formula, space group, case, functional, remark, result
GaAs/YO₁.₀₉N₀.₂₇ interface, -, -, ML-r²SCAN with hybrid band edges, a learned potential made the glass; this method failed a lab check, conduction-band edge of Y₁O₁.₀₉N₀.₂₇ above that of GaAs 1.31 eV
K₁₄Cu₂Ge₇Te₇S₁₅, P1, -, ML-r²SCAN+rVV10, -, electron effective mass 1.17 m_0
"Sr₂Nb₂O₇(010) [Cmc2₁] deposited on BaHBr(001) [P4/nmm], fit 2", -, -, ML-r²SCAN+rVV10 with HSE06 band edges, -, valence-band edge of Sr₂Nb₂O₇ above that of BaHBr -1.55 eV
Rh₄Si₃As, Pm, -, ML-r2SCAN, -, G-modulus 94 GPa
amorphous Ti61Al27Pb12 oxide, -, -, ML-r2SCAN, a learned potential made the glass, zero-frequency dielectric constant 22.7
CaTiN₂, Pmmn, -, ML-r2SCAN, -, static relative permittivity 31.1
Ba₆Na₃VO₁₂, P2/c, (010) facet, ML-r²SCAN+rVV10, -, E_surf 0.75 J/m^2
Al₂O₃(0001) [R3̄c] with a MgTiO₃(0001) [R3̄] overlayer, -, -, ML-r²SCAN+rVV10, this method failed a lab check, work of separation 2.98 J/m^2
Y₃CoIr₂, P3̄m1, -, ML-r2SCAN, -, estimated band-gap energy 0.00 eV
NiMo3F20, P-1, -, ML-r²SCAN+U, -, bulk modulus B_0 14.3 GPa
"Ca₂AsI(0001) [R3̄m] with a CrI₃(0001) [R3̄] overlayer, fit 3", -, -, ML-r²SCAN+rVV10, this method failed a lab check, work of separation 0.14 J/m^2
MgCdTe₂, P3m1, tellurium-on-cadmium antisite, ML-r²SCAN+rVV10 with HSE06 band edges, further charges may be stable, donor level (0/1+) above E_v 0.60 eV
Mg2Ni2GeP, Aem2, -, ML-r2SCAN, -, estimated band-gap energy 0.00 eV
Mn₄IrCu₃, P4mm, (110) facet, ML-r2SCAN, -, work function φ 4.52 eV
Sc2RhGe2, C2/m, -, ML-HSE06, -, estimated band-gap energy 0.00 eV
BaTiO₃(010) [Amm2] with a K₂O(110) [Fm3̄m] overlayer, -, -, ML-r²SCAN+rVV10, this method failed a lab check, work of separation 1.04 J/m^2
CoRh on amorphous HfSiO4 with 2 O/nm² between them, -, -, ML-r2SCAN, a learned potential made the glass; this method failed a lab check, "effective gate work function φ_m,eff 5.18 eV"
TaIr₃ on a 3C-SiC(110) substrate, -, -, ML-r²SCAN with HSE06 band edges, this method failed a lab check, Schottky barrier height for electrons 0.76 eV
AlAs0.6875Sb0.3125/In0.4375Al0.4375Ga0.125As on GaSb(110), -, -, ML-HSE06 + SOC, this method failed a lab check, valence-band edge of AlAs₀.₆₈₇₅Sb₀.₃₁₂₅ above that of In₀.₄₃₇₅Al₀.₄₃₇₅Ga₀.₁₂₅As 0.08 eV
MoAuAsS, R3m, -, ML-r²SCAN+rVV10, -, estimated band-gap energy 0.32 eV
amorphous Si₀.₅₁Ca₀.₂₇Ti₀.₂₂O₁.₇₃, -, -, ML-r²SCAN with HSE06's shift, a learned potential made the glass; this method failed a lab check, estimated Tauc gap 4.60 eV
Er₃AlC₃, Pmma, "V(Er) migration, path: the easiest", ML-r²SCAN on a learned potential's paths, -, activation barrier for hopping 1.61 eV
GaFeAg₂Sn₂Te₈, P2₁2₁2, -, ML-r2SCAN, -, E_form -0.19 eV atom⁻¹
SrTl₂O₄, Pnma, thallium-on-strontium antisite, ML-HSE06, further charges may be stable, donor level (0/1+) above E_v 1.46 eV
TlSrAsSe₄, P2₁/m, -, ML-r²SCAN+rVV10, -, electron effective mass 0.51 m_0
Au(111) [Fm3̄m] on a BaWO₄(001) [I4₁/a] substrate, -, -, ML-r²SCAN+rVV10 with HSE06 band edges, this method failed a lab check, Schottky barrier height for electrons 2.74 eV
Al₄Ge₃, Amm2, (100) facet, ML-r2SCAN, -, E_surf 0.78 J/m^2
BaAl₂GeSi, P3m1, -, "ML-r²SCAN, quasi-harmonic to first order", -, mean linear thermal expansion coefficient at 300 K from r2SCAN 11.1 ×10⁻⁶ K⁻¹
"Zn₀.₃₇₅Cd₀.₆₂₅Se/GaAs₀.₄₃₇₅Sb₀.₅₆₂₅, strained to In₀.₇₅Al₀.₂₅As (001)", -, -, ML-HSE06 + SOC, this method failed a lab check, valence-band edge of Zn₀.₃₇₅Cd₀.₆₂₅Se above that of GaAs₀.₄₃₇₅Sb₀.₅₆₂₅ -1.27 eV
KSrHfTaN₄, P4/nmm, -, ML-r2SCAN, -, G-modulus 44.0 GPa
Ba₂ZnSi₂Se₂O₁₁, P4̄2₁m, -, ML-r2SCAN, -, static relative permittivity 9.1
crystalline Ti3Ag on amorphous HfO2, -, -, ML-r2SCAN, a learned potential made the glass; this method failed a lab check, "effective gate work function φ_m,eff 3.65 eV"